Surrogate-model predictions

We ran ML-estimated HSE06 on a Si atom occupying an O site beside a Ca_Sc substitution in cubic Sc2O3 (Ia-3) (remark: shallow levels aren't counted) and found that its thermodynamic charge transition level (+3/+1) from the valence band is 3.07 eV.
We ran ML-HSE06 on As in place of one Si atom paired with S at a C site in 4H-SiC and found that its binding energy for As_Si(+1) + S_C(+1) → As_Si–S_C(+2) is -0.21 eV.
We ran estimated HSE06 on one As atom in place of a host N atom immediately neighbouring a single Sr atom replacing Al in wurtzite AlN (remark: shallow levels aren't counted) and found that its charge transition level (+4/+3) below the conduction band minimum is 5.14 eV.
We ran estimated HSE06 on the 1NN complex of an extra Li atom between lattice sites with substitutional Be on the La site in rhombohedral LaAlO3 (R-3c) and found that its binding energy (positive if they attract) (Be_La(+1) + Li_i(+1) → Be_La–Li_i(+2)) is 0.83 eV.